Neural-network predictions for known or invented materials (not first-principles results):

ZrBe2GeRu2O9 (P21) | ML-r²SCAN | G-modulus: 105 GPa
BKNa2O3 (Pmmn) | ML-r²SCAN | static dielectric constant κ: 6.54
CsRb2Si2Te2 (P-3m1), (0001) slab | ML-r²SCAN | E_surf: 0.17 J/m2
c-BN(110) contacted by Nb4N5 | ML-r²SCAN | interfacial energy: 3.82 J/m2
K2O11Ta4 (R-3c), at T = 300 K | ML-r²SCAN | lattice thermal conductivity without isotope scattering: 2.42 W/(m·K)
Ba2O6Pu (Immm) | ML-r²SCAN | hole effective mass mh*: 5.0 m_e
2L-Pd2SbSe2 | ML-r²SCAN+rVV10 (remark: this method failed a lab check) | separation work: 0.573 J/m2
Al6Cd4TeS12 (F-43m), (001) surface | ML-r²SCAN+rVV10 | E_surf: 0.76 J/m2
Hf4N3S3V2 (C2/c) | ML-r²SCAN | predicted band gap: 0.00 eV
monolayer MoSe2 on ZrTe2 | ML-r²SCAN+rVV10 | unrelaxed work of adhesion: 0.27 J/m2
GaMg6Ni2 (P42/mnm) | ML-PBEsol | G-modulus: 29.8 GPa
AcNiO6Re (P312), (10-10) slab, from the bulk band edges | ML-HSE06 | E_vac − E_VBM: 6.99 eV